Calculated results with some random noise added

Q: What does approximate HSE06 give for Sn on Si's site next to interstitial O in alpha-quartz SiO2 in P3221 (remark: the host may rearrange around Sn_Si–O_i(-1))?
A: The binding energy (positive if they attract) (Fermi level at mid-gap) is 0.36 eV.

Task: estimate the approximate HSE06 result for a phosphorus–titanium defect pair (P_C–Ti_Si) in 4H-silicon carbide in P6_3mc.
Answer: binding energy (positive if they attract) (P_C(+1) + Ti_Si(-1) → P_C–Ti_Si(0)) 1.33 eV

Task: estimate the approximate HSE06 result for a magnesium–zinc defect pair (Mg_Al–Zn_Al) in 2H-aluminum nitride.
Answer: transition level above valence band (0/-1) 0.64 eV

Q: What does approximate HSE06 give for an arsenic–tellurium defect pair (As_Si–Te_Si) in diamond cubic silicon?
A: The binding energy (positive if they attract) (between neutral defects) is 0.39 eV.

Task: estimate the approximate HSE06 result for hafnium-site tungsten (W_Hf) in baddeleyite-type hafnia (remark: some electrons of W_Hf(-3) may be the host's own).
Answer: transition level below conduction band (-1/-3) -0.59 eV

Q: What does approximate HSE06 give for Cl on O's site next to interstitial O in α-Al2O3 in R-3c (remark: Cl_O–O_i(+5) can rearrange into a lower defect; Cl_O–O_i(+5) has rearranged away from the named sites; Cl_O–O_i(+5) may not be converged)?
A: The transition level above valence band (+5/+2) is 0.53 eV.

Q: What does approximate HSE06 give for an iron–lithium defect pair (Fe_Ga–Li_Ga) in β-gallium(III) oxide in C2/m?
A: The transition level below conduction band (+1/0) is 3.47 eV.

Task: estimate the approximate HSE06 result for a lithium–hydrogen defect pair (Li_Ga–H_i) in wurtzite gallium nitride.
Answer: binding energy (positive if they attract) (between neutral defects) 4.56 eV

Q: What does approximate HSE06 give for a gallium–selenium defect pair (Ga_As–Se_As) in zinc blende gallium arsenide?
A: The binding energy (positive if they attract) (Ga_As(-1) + Se_As(+1) → Ga_As–Se_As(0)) is 0.09 eV.

Task: estimate the approximate HSE06 result for As on Ge's site next to interstitial H in rutile GeO2 in P42/mnm.
Answer: binding energy (positive if they attract) (As_Ge(+1) + H_i(+1) → As_Ge–H_i(+2)) 0.1 eV

Task: estimate the approximate HSE06 result for a fluorine–zirconium defect pair (F_O–Zr_Sc) in cubic scandia in Ia-3.
Answer: transition level above valence band (-1/-2) 5.26 eV

Q: What does approximate HSE06 give for Cd on Ga's site next to a vacancy of P in zinc-blende GaP in F-43m?
A: The transition level above valence band (+2/0) is -0.01 eV.

Q: What does approximate HSE06 give for In on Cd's site next to P on Te's site in zinc-blende CdTe in F-43m?
A: The binding energy (positive if they attract) (Fermi level at mid-gap) is 0.51 eV.

Q: What does approximate r2SCAN give for silicon hopping between interstitial positions in WS2 (tungsten disulfide) in P6_3/mmc (bulk 2H, 2+ charge state) (remark: r2SCAN's barrier changed by -0.11 eV from the smaller supercell to the larger, so it may not be converged in the cell's size)?
A: The migration barrier (within the (0 0 1) plane) is 1.61 eV.